Estimates for ideal, clean interfaces

P6/mmm LaCu2(10-11) on P213 CoSi(100) by ML-estimated r2SCAN+rVV10 -> work per unit area to separate the interface into two free surfaces 2.8 J m⁻²
ScAl3 (100)/hexagonal NbN (10-10) interface by ML-estimated r2SCAN+rVV10 -> work per unit area to separate the interface into two free surfaces 3.3 J m⁻²
YNi2 (111)/Pd13Te3 (111) interface by ML-estimated r2SCAN+rVV10 -> work per unit area to separate the interface into two free surfaces 4.2 J m⁻²
Cu2CdSnTe4 (101)/TbPO4 (100) interface by ML-estimated r2SCAN+rVV10 -> work per unit area to separate the interface into two free surfaces 0.4 J m⁻²
Ba2HfS4 (001)/BeSe (100) interface by ML-estimated r2SCAN+rVV10 -> work per unit area to separate the interface into two free surfaces 1.3 J m⁻²
RuO2 (100)/CaMg2As2 (0001) interface by ML-estimated r2SCAN+rVV10 (remark: this method failed a lab check: work of separation) -> work per unit area to separate the interface into two free surfaces 1.4 J m⁻²
NdZn (110)/Cr2AlC (0001) interface by ML-estimated r2SCAN+rVV10 -> work per unit area to separate the interface into two free surfaces 3.4 J m⁻²
Ti2N (110)/Si (110) interface by ML-estimated r2SCAN+rVV10 (remark: this method failed a lab check: work of separation) -> work per unit area to separate the interface into two free surfaces 4.3 J m⁻²
Ir3Si (001)/WP2 (010) interface by ML-estimated r2SCAN+rVV10 -> work per unit area to separate the interface into two free surfaces 3.4 J m⁻²
RuSb2 (110)/SrSe (100) interface by ML-estimated r2SCAN+rVV10 -> work per unit area to separate the interface into two free surfaces 0.4 J m⁻²
SrNbO3 (101)/Rb2HgO2 (001) interface by ML-estimated r2SCAN+rVV10 (remark: this method failed a lab check: work of separation) -> work per unit area to separate the interface into two free surfaces 3.2 J m⁻²
FeAl3Si2 (110)/Ni3P (101) interface by ML-estimated r2SCAN+rVV10 -> work per unit area to separate the interface into two free surfaces 3.5 J m⁻²